| formula | space group | system | theory | defect formation energy E$_{form}$ of a closely spaced antisite pair [eV] |
|---|---|---|---|---|
| MnSO$_{4}$ | No. 62 | S–Mn antisite pair, charge: 0 | ML-r2SCAN meta-GGA | 4.44 |
| V$_{7}$Ni intermetallic | No. 139 | V–Ni antisite pair, charge: 0 | ML-r2SCAN meta-GGA | 0.08 |
| Ca$_{8}$SiTe$_{3}$S$_{3}$ | No. 166 | Si–Te antisite pair, charge: 0 | ML-r2SCAN+rVV10 | 0.91 |
| Sc$_{3}$NiIr$_{2}$ intermetallic | No. 123 | Sc–Ir antisite pair, charge: 0 | ML-r2SCAN meta-GGA | 3.21 |
| SrCa2SnTe4 | P2221 | Ca and Te on each other's sites, charge: 0 | ML-r2SCAN+rVV10 | 5.96 |
| SrPtGa$_{2}$ intermetallic | No. 63 | Ga–Pt antisite pair, charge: 0 | ML-r2SCAN meta-GGA | 1.09 |
| thallium promethium bismuth telluride Tl$_{3}$Pm$_{2}$BiTe$_{6}$ | No. 12 | Bi–Pm antisite pair, charge: 0 | ML-r2SCAN+rVV10 | 0.03 |
| Ni$_{3}$Mg intermetallic | No. 221 | Mg–Ni antisite pair, charge: 0 | ML-r2SCAN meta-GGA | 0.66 |